Task: estimate the ML-r2SCAN result for amorphous Sn69Ge20Zn11 oxide (remark: a learned potential made the glass).
Answer: DC dielectric constant 13.6

Task: estimate the ML-r2SCAN+rVV10 with HSE06 band edges result for a cubic TiIr3 (110)/orthorhombic Si2CN4 (100) stack (remark: this method failed a lab check).
Answer: barrier height Φ_Bn 3.27 eV

Q: What does ML-DD-RSH-CAM give for H_{i} in alpha-HfW2O8 (remark: further charges may be stable)?
A: The charge-state transition level (+/0) referenced to the VBM is 5.11 eV.

Q: What does ML-r2SCAN+rVV10 with HSE06 band edges give for monolayer PdS2 on Sb(01-12) (remark: this method failed a lab check)?
A: The barrier height Φ_Bn is 0.48 eV.

Q: What does ML-r2SCAN give for an isolated N impurity in Zr (P63/mmc)?
A: The solution energy relative to the elemental solute is -1.57 eV.

Q: What does ML-r2SCAN give for Zr12Al8Sn3Rh (Cmmm)?
A: The formation energy is -0.57 eV atom⁻¹.

Task: estimate the ML-HSE06 result for Mo_{As} in AgGa2AsSe2 (I-4m2) (remark: further charges may be stable).
Answer: acceptor ionization energy (0/-) 0.78 eV

Q: What does ML-r2SCAN+rVV10 with HSE06 band edges give for Cr_{Sb} in CsCdSb (P63/mmc) (remark: further charges may be stable)?
A: The charge-state transition level (+/0) referenced to the VBM is 0.04 eV.

Q: What does ML-r2SCAN give for Cs2LiAlH6 (R-3m)?
A: The effective mass of holes is 1.35 mₑ.

Task: estimate the ML model of a dielectric-dependent hybrid + spin-orbit coupling result for a PbTi0.5Sn0.5O3/LaY0.5Al0.5O3 heterostructure on a (001) YAl0.5Lu0.5O3 substrate (remark: this method failed a lab check).
Answer: conduction band offset (second layer relative to the first layer) 2.90 eV

Task: estimate the ML-r2SCAN+rVV10 with HSE06 band edges result for a cubic K2S (110)/rhombohedral RhF3 (10-14) heterostructure.
Answer: valence band offset (film relative to the substrate) 0.76 eV

Task: estimate the ML-r2SCAN result for neutral Va_{N} in LiCoN (Pnma) (N-rich).
Answer: E_form 2.07 eV